{"formula": "intermetallic Co2Be3Al", "sg": "Pmmm", "xc": "ML-DFT-r2SCAN", "resistivity–mean free path product (ρλ) [×10⁻¹⁶ Ω m²]": 17}
{"formula": "Sc3GaCu4Sn3", "sg": "I4/mcm", "xc": "ML-DFT-r2SCAN", "elastic stiffness constant C66 [GPa]": 58}